ML estimates for materials that may not exist.

ML-r2SCAN+rVV10 gives PdS2 monolayer contacted by Nb2CS2 an energy per unit area to separate the interface into unrelaxed slabs of 0.30 J m-2.